# Surrogate-model predictions for known or invented materials (not simulated directly)

Compound, Symmetry, System, Functional, Remark, Result
monoclinic Li1 O2 Sb1, #15, -, ML-DFT-HSE06, -, ion-clamped dielectric constant 4.1
orthorhombic Hf1 Sb1 Ti1, #62, (001) surface plane, ML-DFT-r2SCAN, -, surface energy γ 1.5 J m⁻²
monoclinic Cu1 Ga1 S1 Te1, #9, point defect Mg_Cu, ML-DFT-HSE06, further charges may be stable, ε(0/+) − Ev 1.6 eV
Fm-3m MgO(100) on R-3m B(10-11), -, -, ML-r²SCAN+rVV10 with HSE06 band edges, -, valence band lineup (MgO measured from B) -3.9 eV
triclinic O15 V4 W5, #2, -, ML-r²SCAN+U, -, mh* 6 m_0
KI2, P2221, -, ML-r²SCAN+rVV10, -, formation enthalpy -1.1 eV/atom
GaP/GaP heterostructure on InAs0.875P0.125(110), -, -, ML-HSE06 + spin-orbit coupling, this method failed a lab check, conduction band lineup (second layer measured from the first layer) 0.0 eV
CaMg2Bi2(0001) with a BiOI(001) overlayer, -, -, ML-r²SCAN+rVV10 with HSE06 band edges, -, valence band lineup (BiOI measured from CaMg2Bi2) -3.2 eV